Surrogate-model predictions for materials that may not exist:

Formula & Symmetry & Theory & Largest clamped film e31f [C/m²] \\
\hline
ZnGaAlS$_2$Se$_2$ & P1, No. 1 & ML-r2SCAN+rVV10 and r2SCAN & 0.132 \\
Ca$_3$GaSbO$_7$ & I4mm, No. 107 & ML-r2SCAN+U and HSE06 & 0.97 \\
Ga$_4$C$_2$SeS & I$\bar{4}$, No. 82 & ML-r²SCAN & 0.333 \\
AgBiCu$_2$F$_8$ & I422, No. 97 & ML-r2SCAN and HSE06 & 0.084 \\